Machine-learning estimates, not calculations

Compound & Functional & W$_{sep}$ [J/m²] \\
\hline
P4/nmm NdOBr(001) on Pnma BiCuS2(001) & estimated r²SCAN+rVV10 & 0.28 \\